* triclinic Y2SF4 in #2: ML-r2SCAN meta-GGA electronic contribution to the dielectric constant 3.54
* triclinic In3Ga3Si2 in #2, (010) surface plane: ML-RPBE RPBE adsorption energy of N 0.54 eV
* CoGa/AlN(0001) metal-semiconductor junction: ML-r2SCAN meta-GGA interface energy 1.77 J m⁻²
* interface between Be(0001) and polar orthorhombic hafnia-structured ZrO2(100): ML-r2SCAN+rVV10 with HSE06 band edges n-type Schottky barrier height 1.31 eV
* rhombohedral Ti8Hg6PbSrO24 in #148: ML-r2SCAN meta-GGA estimated bandgap 2.11 eV
* amorphous Ge20Se63S17: ML-r2SCAN meta-GGA (remark: a learned potential made the glass) static dielectric constant 7.05
* monoclinic C14H12CoF2O6 in #14: ML-r2SCAN+rVV10 estimated bandgap 1.70 eV
* 1L Bi2Te3 in contact with Bi(0001): ML-r2SCAN+rVV10 with HSE06 band edges (remark: this method failed a lab check) n-type Schottky barrier height -0.73 eV
* tetragonal BaHfN2(001) on top of rhombohedral Bi2Se3(0001): ML-r2SCAN+rVV10 with HSE06 band edges valence band lineup (BaHfN2 measured from Bi2Se3) 0.82 eV
* cubic RuFe3In6Ta10 in #229: ML-r2SCAN meta-GGA B0 159 GPa
* NbIr/In2AsP(001) metal-semiconductor junction: ML-r2SCAN meta-GGA interface energy 0.71 J m⁻²
* Sc5P3 in Pmna: ML-r2SCAN meta-GGA bulk resistivity at room temperature 105 micro-ohm cm